Neural-network predictions for real and hypothetical materials (not simulated directly):

| Compound | Space group | Method | 633 nm reflectance [%] |
|---|---|---|---|
| orthorhombic ScCo2AsSn | Cmcm, No. 63 | ML-r2SCAN | 50.2 |